Surrogate-model predictions

According to ML-r2SCAN+rVV10, ZrIr3 (100) on top of Ni2Si (001) has a work per unit area to separate the interface into two free surfaces of 4.82 J/m2.
At the ML-r2SCAN+rVV10 level, MgGeN2 (100) on top of Sr4P2O (110) shows a work per unit area to separate the interface into two free surfaces of 0.91 J/m2.
According to ML-r2SCAN+rVV10, Nb5N6 (0001) on top of Ag3Sn (100) has a work per unit area to separate the interface into two free surfaces of 1.96 J/m2.
At the ML-r2SCAN+rVV10 level, LaMg3 (110) on top of NdPt2 (110) shows a work per unit area to separate the interface into two free surfaces of 2.95 J/m2.
At the ML-r2SCAN+rVV10 level, Cu (111) on a SrO (110) substrate (remark: this method failed a lab check: a work of adhesion's change between two substrates) shows a reversible work per unit area to separate the interface into two free surfaces of 1.26 J/m2.
According to ML-r2SCAN+rVV10, Na (100) on top of BaBr2 (001) (remark: this method failed a lab check: work of separation) has a work per unit area to separate the interface into two free surfaces of 0.34 J/m2.
According to ML-r2SCAN+rVV10, CaP (10-10) on top of InF3 (01-12) has a work per unit area to separate the interface into two free surfaces of 2.11 J/m2.
According to ML-r2SCAN+rVV10, TiIr3 (100) on top of IrP3 (110) (remark: this method failed a lab check: work of separation) has a work per unit area to separate the interface into two free surfaces of 4.35 J/m2.
According to ML-r2SCAN+rVV10, Os (0001) on a BaF2 (110) substrate (remark: this method failed a lab check: a work of adhesion's change between two substrates) has a reversible work per unit area to separate the interface into two free surfaces of 0.48 J/m2.
At the ML-r2SCAN+rVV10 level, SrSe (100) on top of BP (100) shows a work per unit area to separate the interface into two free surfaces of 1.5 J/m2.
According to ML-r2SCAN+rVV10, cubic TaN (100) on top of HgIn (10-14) has a work per unit area to separate the interface into two free surfaces of 1.37 J/m2.
According to ML-r2SCAN+rVV10, SrGa4 (101) on top of BaAg5 (10-10) has a work per unit area to separate the interface into two free surfaces of 1.95 J/m2.